Estimates, from a fitted model

For each compound: ML-estimated bandgap [electronvolts]; ML-estimated atomic volume [Å³]
InSb$_{0.21}$As$_{0.79}$ is 0.21 29.2
BrHoS is 3.71 28.5
K2Gd4Ag4Se9 is 1.73 25.9
ErBiS3 is 1.16 23.9
Rb$_{2}$S$_{2}$Zn (space group Ibam, #72) is 3.96 29.1
PrK3Sb2 (space group P-3m1) is 0.92 37.8
OsGeS is 1.22 15.98
Mg2Sb2S5 is 1.97 22.8
Al$_{2}$FeK$_{6}$LaO$_{9}$ is 3.24 16.80
Br$_{6}$LiYb is 1.83 29.6
LiSbSe$_{6}$Y$_{2}$ is 1.21 24.8
Ge$_{5}$SSe$_{4}$ is 1.25 22.3
HO$_{6}$ is 2.94 11.97
Sb0.2Bi0.8GaSe is 0.77 27.5
Bi$_{2}$O$_{9}$Sr$_{3}$Te is 2.56 15.16
GaBi4S7 is 1.22 24.7
Al$_{2}$BaMnS$_{5}$ is 3.16 23.4
LaWNO3 (space group P4/nmm) is 2.61 13.93
Cd0.94Be0.06S is 2.56 24.2
CsPbI$_{0.76}$Br$_{2.24}$ is 2.23 40.5
Rb2In2GeTe6 is 1.27 37.1
Lu$_{2}$O$_{9}$Sm$_{4}$ is 4.89 15.20
InSiTe is 1.23 28.7
PrMgAsO is 1.95 19.47